# Surrogate-model predictions for materials that may not exist

formula	symmetry	method	remark	result
triclinic Er2Ga3Pd3(110) slab	P-1, triclinic	ML-DFT (r2SCAN)	-	work function Φ 3.82 eV
glassy S50Sb30As20	-	ML-hybrid DFT (HSE06)	a learned potential made the glass	predicted E_gap (excl. tail states) 2.16 eV
monoclinic BaYMg2F9	C2/c, monoclinic	ML-DFT (r2SCAN)	-	formation enthalpy -3.92 eV atom⁻¹
monoclinic HfZrO4(001) [ferroelectric hafnia (100)]/pyrochlore-type La2Zr2O7(110) stack	-	ML-r²SCAN+rVV10	this method failed a lab check	work of separation W_sep 1.35 J m-2
melt-quenched amorphous Fe48Co21P31 (at.%)	-	ML-DFT (r2SCAN)	a learned potential made the glass	ΔE_form -0.19 eV atom⁻¹
tetragonal Ba5Ag4Mn	P4/mmm, tetragonal	ML-DFT (r2SCAN)	-	Drude plasma frequency 3.34 eV
Pt3Sn(111) bonded to corundum-structured Ga2O3(01−12)	-	ML-r²SCAN+rVV10 with HSE06 band edges	-	electron Schottky barrier 1.66 eV
Rh(001) on SiC(11−20) (4H structure)	-	ML-r²SCAN+rVV10 with HSE06 band edges	-	electron Schottky barrier 1.79 eV